## film of Hf3Bi on ZrO2
ML-r2SCAN meta-GGA results
remark: a learned potential made the glass; this method failed a lab check
effective gate work function φ_m,eff: 3.64 eV

## YRh5 deposited on Si(001), with Pt segregation
ML-r2SCAN meta-GGA results
interfacial energy per unit area (γ_int): -2.89 J/m^2

## orthorhombic Sr4SnSbO [Cmcm]
ML-r2SCAN+rVV10 results
ΔH_f: -1.57 eV per atom

## tetragonal KNdSe4 [P4/nbm]
ML-r2SCAN+rVV10 results
modulus of elasticity in shear: 23.7 GPa

## triclinic Na10Co4O9 [P-1]
ML-HSE06 hybrid DFT results
high-frequency dielectric constant ε_∞: 3.02

## Sr2Be2Al2O7 [Pmm2], (100) surface
ML-BEEF-vdW, on RPBE's structures results
E_ads(N) from BEEF-vdW: 1.64 eV

## tetragonal LaPd2PtSi(110) surface [I4mm]
ML-r2SCAN meta-GGA results
electron work function: 3.68 eV

## orthorhombic Cs2Ni2Mo3O12 [Pca2_1]
ML-r2SCAN+U results
ΔH_f: -1.96 eV per atom

## CoAs deposited on BAs(001)
ML-r2SCAN meta-GGA results
interfacial energy per unit area (γ_int): 1.10 J/m^2

## orthorhombic Be2SiS2Br4 [Ibam], point defect Al_Si
an ML model of the study of a defect (r2SCAN+rVV10, against HSE06's band edges, with one trapped carrier's self-interaction removed) results
remark: further charges may be stable
defect formation energy for a midgap Fermi level, minimized over the allowed atomic chemical potentials: 0.45 eV

## tetragonal AgHg2AlTe4 [I-42m], point defect N_Te
ML-HSE06 hybrid DFT results
remark: further charges may be stable
(0/-) CTL above the VBM: 0.02 eV

## Fm-3m PtSn2(111) on P-4m2 HgCdTe2(001) [zincblende (100)]
ML-r2SCAN+rVV10 with HSE06 band edges results
remark: this method failed a lab check
φ_Bn: -0.16 eV

## double-layer Zr2PS2
ML-r2SCAN+rVV10 results
remark: this method failed a lab check
separation energy per unit area: 0.327 J/m^2

## α-Mg3Sb2(10-11) on an Y3BiO3(001) (C2/m) substrate
ML-r2SCAN+rVV10 results
remark: this method failed a lab check
work of separation per unit area: 1.13 J/m^2

## tetragonal CdZnTe2(112) [zincblende (110)]/HfO2(001) (Pbca) interface
ML-r2SCAN+rVV10 with HSE06 band edges results
valence band offset ΔE_v (positive if lower in HfO2): 3.52 eV

## monoclinic NaAlH3BP2O10 [C2/c], point defect Al_B, in the growth that favours it most
ML-r2SCAN with HSE06 band edges results
remark: further charges may be stable
defect formation enthalpy with the Fermi energy at midgap: 1.05 eV

## Ba2BiAlO5 [Cmc21], (100) surface, from the bulk band edges
ML-r2SCAN+rVV10 results
ionization potential: 4.34 eV

## trigonal BaHfV2O8(0001) surface [P-3m1], from the bulk band edges
ML-r2SCAN meta-GGA results
ionization potential: 5.83 eV

## Bi2CoFeO6 [Cm], (31-2) surface
ML-r2SCAN meta-GGA results
ionization potential: 5.54 eV

## non-crystalline AlLaTaSiOx (Al:La:Ta:Si = 31:30:20:19)
ML-HSE06 hybrid DFT results
remark: a learned potential made the glass
estimated bandgap with tail states: 5.37 eV

## Ga0.7Mg0.3O1.35/GaN interface
ML-r2SCAN with hybrid band edges results
remark: a learned potential made the glass; this method failed a lab check
conduction band offset ΔE_c (positive if lower in GaN): 0.55 eV

## BaSr3Ag2 [C2/m], (112) surface
ML-r2SCAN meta-GGA results
electron work function: 2.60 eV

## film of crystalline Nb3SbN4 on Al2O3
ML-r2SCAN meta-GGA results
remark: a learned potential made the glass; this method failed a lab check
effective gate work function φ_m,eff: 4.34 eV

## monoclinic Lu2NiGe6 [C2/m], nickel vacancy (V_Ni) diffusion, path: the easiest
ML-r2SCAN on a learned potential's paths results
migration barrier: 1.76 eV

## hexagonal CaCd4O5 [P-6m2], point defect V_O^{0}, O-rich
ML-r2SCAN meta-GGA results
formation energy E_f: 2.57 eV

## orthorhombic C2H2F3NO [P2_12_12_1]
ML-r2SCAN+rVV10 results
hole mass: 16.8 m_0

## tetragonal Zn2Ni [I4/mcm]
ML-r2SCAN meta-GGA results
electron-phonon resistivity at 300 K: 9.0 μΩ cm

## tetragonal AgCuHgGeS4 [I-4], point defect Al_Ge, in the growth that favours it most
ML-r2SCAN with HSE06 band edges results
remark: further charges may be stable
defect formation enthalpy with the Fermi energy at midgap: 0.62 eV

## triclinic Fr9Bi3As6SO27 [P-1]
ML-r2SCAN meta-GGA results
hole mass: 15.8 m_0

## MnGeS3 [P21/c]
ML-optB86b-vdW results
ΔH_f: -0.44 eV per atom

## tetragonal Ta7TiMo17 [I4/mmm]
ML-HSE06 hybrid DFT results
estimated energy gap: 0.00 eV

## cubic PbTe [Fm-3m], point defect O_Te, in the growth that favours it most
ML-r2SCAN+rVV10 with HSE06 band edges results
remark: further charges may be stable
defect formation enthalpy with the Fermi energy at midgap: 1.17 eV